Surrogate-model predictions for real and hypothetical materials (not first-principles results).

1. Nb4TiC4 (I4/m): ML-r²SCAN bulk modulus 239 GPa
2. Pt2AgNi2SrO10 (R-3m): ML-r²SCAN+U (remark: without LO-TO splitting) highest zone-center phonon 656 cm-1
3. Cd2HgTe3 (Cc): ML-r²SCAN (remark: without LO-TO splitting) highest zone-center phonon 151 cm-1
4. Rh9Th2LaC3 (I4mm): ML-r²SCAN shear modulus 64 GPa
5. melt-quenched amorphous AlBaSrOxNy (Al:Ba:Sr = 75:13:12, O:N = 69:31): ML-r²SCAN+rVV10 (remark: a learned potential made the glass) formation energy -2.61 eV/atom
6. amorphous Al91La9 oxide: ML-r²SCAN (remark: a learned potential made the glass) formation energy -3.19 eV/atom
7. GaAsSb (Sb fraction 0.625)–AlSb heterointerface grown on InP0.5625Sb0.4375(001): ML-HSE06+SOC (remark: this method failed a lab check) electron barrier from the first layer into the second 0.92 eV
8. Rh2TiHf (Cmcm): ML-r²SCAN plasma frequency 3.42 eV